Surrogate-model predictions

zinc-blende gallium monoarsenide, Sr–N complex (SrGa–NAs) by ML-HSE06 => E_bind (positive = bound) for N_As⁰ + Sr_Ga⁻ → (N_As-Sr_Ga)⁻ 0.94 eV
zinc-blende ZnS (space group F-43m, #216), Zn–O complex (ZnS–OS) by ML-HSE06 => E_bind (positive = bound) for Fermi energy at the conduction band edge 0.44 eV
cubic gallium monophosphide, Na–Mo complex (NaGa–MoGa) by ML-estimated HSE06 => E_bind (positive = bound) for Mo_Ga⁺ + Na_Ga⁻ → (Mo_Ga-Na_Ga)⁰ 1.22 eV
disilicon dinitride oxide (space group Cmc21, #36), S–Na complex (SO–NaSi) by ML-estimated HSE06 => E_bind (positive = bound) for Na_Si⁺ + S_O⁺ → (Na_Si-S_O)²⁺ 4.75 eV
4H-carborundum, O–Ga complex (O_i–Ga_C) by ML-estimated HSE06 => E_bind (positive = bound) for Fermi energy at the conduction band edge -0.68 eV
diamond-cubic germanium, Te–Fe complex (TeGe–FeGe) by surrogate HSE06 => E_bind (positive = bound) for Fe_Ge⁰ + Te_Ge²⁺ → (Fe_Ge-Te_Ge)²⁺ 0.36 eV
bixbyite diindium trioxide (space group Ia-3, #206), Li–Ni complex (Li_i–Ni_In) by ML-estimated HSE06 => E_bind (positive = bound) for neutral pair from neutral constituents 2.08 eV
α-quartz silicon(IV) oxide (space group P3221, #154), C–K complex (C_i–K_Si) by ML-estimated HSE06 => E_bind (positive = bound) for K_Si⁻ + C_i⁺ → (K_Si-C_i)⁰ 4.41 eV
ordered Hf0.5Zr0.5O2 (space group Pc, #7), H–P complex (H_i–P_Hf), an ordered alloy by ML-estimated HSE06 => E_bind (positive = bound) for Fermi level at the host's own trapped hole's level 0.57 eV
boron nitride (space group F-43m, #216), N–Co complex (N_i–Co_i) by surrogate HSE06 => E_bind (positive = bound) for neutral pair from neutral constituents 4.04 eV
monoclinic hafnium(IV) oxide (space group P21/c, #14), Zr–Cu complex (ZrHf–CuHf) by estimated HSE06 => E_bind (positive = bound) for Cu_Hf³⁻ + Zr_Hf⁰ → (Cu_Hf-Zr_Hf)³⁻ 0.15 eV
indium gallium zinc oxide (space group P2/m, #10), W–Ba complex (WGa–BaIn), an ordered alloy by surrogate HSE06 => E_bind (positive = bound) for Fermi energy at mid-gap 0.96 eV
zinc telluride (space group F-43m, #216), Ni–Sr complex (Ni_i–Sr_Zn) by ML-estimated HSE06 => E_bind (positive = bound) for Sr_Zn⁰ + Ni_i²⁺ → (Sr_Zn-Ni_i)²⁺ 0.14 eV
wurtzite AlN (space group P63mc), Mn on Al's site next to O on N's site by ML-HSE06 => E_bind (positive = bound) for Mn_Al⁻ + O_N⁰ → (Mn_Al-O_N)⁻ 0.99 eV
wurtzite GaN (space group P63mc), F on N's site next to Te on N's site by ML-estimated HSE06 => E_bind (positive = bound) for F_N²⁺ + Te_N⁺ → (F_N-Te_N)³⁺ -0.56 eV
beta-trisilicon tetranitride, Zr–Y complex (ZrSi–YSi) by ML-HSE06 => E_bind (positive = bound) for Fermi energy at mid-gap 0.04 eV
MgO (space group Fm-3m), N on O's site next to interstitial F by ML-predicted HSE06 => E_bind (positive = bound) for Fermi energy at the valence band edge 2.29 eV
tetragonal germanium(IV) oxide, Si–Mn complex (SiGe–MnGe) by ML-estimated HSE06 => E_bind (positive = bound) for Mn_Ge⁺ + Si_Ge⁰ → (Mn_Ge-Si_Ge)⁺ 0.17 eV
zircon (ZrSiO4), Y–Cl complex (YSi–ClO) by ML-estimated HSE06 => E_bind (positive = bound) for Cl_O⁻ + Y_Si⁻ → (Cl_O-Y_Si)²⁻ 0.29 eV
monoclinic zirconium(IV) oxide, F–Be complex (FO–BeZr) by estimated HSE06 => E_bind (positive = bound) for Be_Zr⁺ + F_O⁺ → (Be_Zr-F_O)²⁺ 0.33 eV
alpha-tin(II) oxide (space group P4/nmm, #129), Na–Mg complex (NaSn–MgSn) by ML-predicted HSE06 => E_bind (positive = bound) for Fermi energy at the conduction band edge -0.17 eV
cuprite red copper oxide, Sr–Ba complex (SrCu–BaCu) by surrogate HSE06 => E_bind (positive = bound) for Ba_Cu⁺ + Sr_Cu⁺ → (Ba_Cu-Sr_Cu)²⁺ -0.16 eV
alpha-aluminum(III) oxide (space group R-3c, #167), Nb–As complex (NbAl–AsAl) by estimated HSE06 => E_bind (positive = bound) for Fermi energy at the valence band edge -1.5 eV
zinc-blende InP (space group F-43m), Al on In's site next to Ta on In's site by ML-estimated HSE06 => E_bind (positive = bound) for Al_In⁰ + Ta_In²⁺ → (Al_In-Ta_In)²⁺ -0.05 eV
ceria (CeO<sub>2</sub>), pair made of an interstitial hydrogen atom and an iron dopant on a cerium site by ML-estimated HSE06 => E_bind (positive = bound) for Fe_Ce⁰ + H_i⁺ → (Fe_Ce-H_i)⁺ 0.64 eV
zinc-blende cadmium(II) telluride (space group F-43m, #216), I–Cl complex (ITe–ClTe) by ML-predicted HSE06 => E_bind (positive = bound) for Cl_Te⁺ + I_Te⁺ → (Cl_Te-I_Te)²⁺ -0.13 eV